Machine-learning estimates, not calculations

alpha-quartz SiO2 [P3221], complex of a F interstitial and an extra, interstitial K atom / ML-HSE06 (remark: shallow levels aren't counted) / ε(+1/0) measured down from the conduction band edge: 6.85 eV
monoclinic Ga2O3, single Ga vacancy and an extra O atom between lattice sites side by side / surrogate HSE06 (remark: shallow levels aren't counted) / transition level above valence band (0/-1): 1.78 eV
ferroelectric orthorhombic HfO2, indium replacing a hafnium atom next to an extra, interstitial copper atom / estimated HSE06 (remark: shallow levels aren't counted) / energy of the 0/-2 transition below the conduction band bottom: 1.01 eV
silicon, As on the Si site next to Ge substituting for Si / ML-predicted HSE06 / binding energy (attraction positive) for As_Si(+1) + Ge_Si(0) → As_Si–Ge_Si(+1): -0.01 eV
α-GaN, In substituting for Ga adjacent to a vacancy left by a missing Ga atom / estimated HSE06 (remark: shallow levels aren't counted) / +1/0 level below the conduction band minimum: 2.51 eV
GaP, Te(P) diffusing via V(P) in the 0 charge state, zinc-blende / surrogate HSE06 / diffusion barrier: 3.13 eV
corundum (Al2O3), La-on-Al substitution and the Be_Al substitutional defect side by side / ML-predicted HSE06 / binding energy (positive if they attract) (Be_Al(+1) + La_Al(+1) → Be_Al–La_Al(+2)): 1.05 eV
cubic BN, Si on the B sublattice immediately neighbouring Na at a site normally held by B / ML-estimated HSE06 (remark: shallow levels aren't counted) / +1/0 ionization level above the VBM: 0.96 eV
diamond-cubic Ge [Fd-3m], interstitial Be adjacent to the Ga-on-Ge substitution / ML-HSE06 / pair binding energy at total charge -1: 0.24 eV
bixbyite In2O3, complex of potassium substituting for indium and a W_In substitution / surrogate HSE06 (remark: shallow levels aren't counted) / +2/+1 level below the conduction band minimum: 2.34 eV
β-Si3N4 [P63/m], B on Si's site next to C on N's site / ML-predicted HSE06 / binding energy (positive if they attract) (B_Si(0) + C_N(+1) + h⁺ → B_Si–C_N(+2)): 1.6 eV
cubic diamond (C), Sb occupying one C site and S occupying one C site on neighbouring sites / ML-predicted HSE06 / reaction energy gain for S_C(-1) + Sb_C(+1) + e⁻ → S_C–Sb_C(-1): 3.42 eV
cassiterite (SnO2), one Sc atom in place of a host Sn atom next to Al substituting for Sn / ML-estimated HSE06 / binding energy of the neutral pair: 0.79 eV
2H-WSe2, first-neighbour pair formed by the C interstitial and Ta on the W sublattice / ML-estimated HSE06 (remark: shallow levels aren't counted) / transition level above valence band (0/-1): 1.41 eV
wurtzite ZnO, mobile interstitial Ar in the 0 charge state / ML-predicted HSE06 / migration barrier: 0.85 eV
4H-SiC, Be on C's site next to In on C's site / ML-predicted HSE06 / fixed-charge binding energy (q = -3): -0.73 eV